A fitted model's guesses for known or invented materials (not simulated directly):

Task: estimate the ML-r2SCAN meta-GGA result for amorphous Si63Al22Ta15 oxynitride with 38% N (remark: a learned potential made the glass).
Answer: per-atom formation energy -2.15 eV atom⁻¹

Q: What does ML-r2SCAN meta-GGA give for a neutral B vacancy in CaYB12 in P4/mmm (B-rich)?
A: The defect formation enthalpy ΔHf is 3.18 eV.

Q: What does ML-r2SCAN meta-GGA give for Pb3Mo on amorphous ZrO2 (remark: a learned potential made the glass; this method failed a lab check)?
A: The effective metal work function is 4.14 eV.

Task: estimate the ML-r2SCAN meta-GGA result for Tl2BaCr2O8 in R-3m (remark: without LO-TO splitting).
Answer: highest phonon wavenumber at q = 0 (without LO–TO splitting) 920 1/cm

Q: What does ML-HSE06 hybrid DFT give for Ba2AcPaN4 in P2/m?
A: The estimated VBM–CBM gap is 0.93 eV.

Q: What does ML-HSE06 hybrid DFT give for a Ca substitutional on Rb in Rb2Tl3NpO6 in C2/m (remark: further charges may be stable)?
A: The acceptor ionization energy (0/-) is 2.27 eV.

Task: estimate the ML-r2SCAN meta-GGA result for the Cr_Nd + Nd_Cr antisite pair in NdCrSe3 in Pnma (charge: 0).
Answer: site-exchange energy for two neighboring atoms 3.15 eV

Task: estimate the ML-r²SCAN with HSE06 band edges result for an Al interstitial in Bi25AlO39 in P-6c2 (in the growth that favours it most) (remark: further charges may be stable).
Answer: formation energy ΔEf with the Fermi level at the center of the bandgap 1.36 eV

Q: What does ML-r²SCAN+rVV10 give for Ca7La3P4Se4 in P63mc?
A: The shear modulus μ is 36.7 GPa.

Task: estimate the ML-HSE06 hybrid DFT result for AsSe in I4/mmm.
Answer: estimated VBM–CBM gap 0.00 eV

Q: What does ML-r²SCAN+rVV10 with HSE06 band edges give for Mo(110) on SiC(11−20) (4H structure)?
A: The electron injection barrier is 1.40 eV.

Q: What does ML-r2SCAN meta-GGA give for the (0001) surface plane of K3CsBe2F8 in P-3m1?
A: The ionization potential (IP) is 7.27 eV.